Surrogate-model predictions

{"formula": "hexagonal NiAs(10-11) on a cubic Fe(111) substrate", "xc": "estimated r²SCAN+rVV10", "work of separation [J/m²]": 3.61}
{"formula": "NaCl-type ThSe(100) on a rhombohedral KNdTe2(10-14) substrate", "xc": "estimated r²SCAN+rVV10", "remark": "this method failed a lab check: work of separation", "work of separation [J/m²]": 0.58}
{"formula": "trigonal TiSe2(0001) on a hexagonal close-packed Lu(10-11) substrate", "xc": "estimated r²SCAN+rVV10", "work of separation [J/m²]": 3.04}
{"formula": "C49 ZrSi2(010) on a tetragonal CoSn2(101) substrate", "xc": "estimated r²SCAN+rVV10", "work of separation [J/m²]": 2.25}
{"formula": "MAX-phase V2GaC(10-10) on an orthorhombic BaAg2(011) substrate", "xc": "estimated r²SCAN+rVV10", "work of separation [J/m²]": 1.15}
{"formula": "monoclinic SrBiO3(010) on a rhombohedral RbLuSe2(10-14) substrate", "xc": "estimated r²SCAN+rVV10", "work of separation [J/m²]": 0.95}
{"formula": "Ni(001)/Zr-terminated Zr2SnC(0001) interface", "xc": "estimated r²SCAN+rVV10", "remark": "this method has passed no lab check, and failed one on pairs that react", "work of separation [J/m²]": 4.85}
{"formula": "cubic LaZn(110) on a monoclinic ZrS3(001) substrate", "xc": "estimated r²SCAN+rVV10", "remark": "this method failed a lab check: work of separation", "work of separation [J/m²]": 2.1}
{"formula": "orthorhombic PdSi(101) on a tetragonal BPO4(100) substrate", "xc": "estimated r²SCAN+rVV10", "remark": "this method failed a lab check: work of separation", "work of separation [J/m²]": 0.4}
{"formula": "tetragonal Ni2B(101) on an orthorhombic Ba2ZnAs2(110) substrate", "xc": "estimated r²SCAN+rVV10", "remark": "this method failed a lab check: work of separation", "work of separation [J/m²]": 1.37}
{"formula": "cubic LaSn3(111) on a hexagonal Zr(0001) substrate", "xc": "estimated r²SCAN+rVV10", "work of separation [J/m²]": 2.63}
{"formula": "CrSi2-type NbGe2(0001) on a trigonal GaAsO4(0001) substrate", "xc": "estimated r²SCAN+rVV10", "remark": "this method failed a lab check: work of separation", "work of separation [J/m²]": 2.11}
{"formula": "tetragonal YSi2(001) on an emplectite BiCuS2(001) substrate", "xc": "estimated r²SCAN+rVV10", "remark": "this method failed a lab check: work of separation", "work of separation [J/m²]": 0.89}
{"formula": "Be(0001)/W2C(111) interface", "xc": "estimated r²SCAN+rVV10", "remark": "this method has passed no lab check, and failed one on pairs that react", "work of separation [J/m²]": 3.17}
{"formula": "Fm-3m LaSb(100) on Fm-3m CaTe(100)", "xc": "estimated r²SCAN+rVV10", "remark": "this method failed a lab check: work of separation", "work of separation [J/m²]": 1.01}
{"formula": "tetragonal NbPd3(101) on a tetragonal Ta2Se(001) substrate", "xc": "estimated r²SCAN+rVV10", "work of separation [J/m²]": 1.87}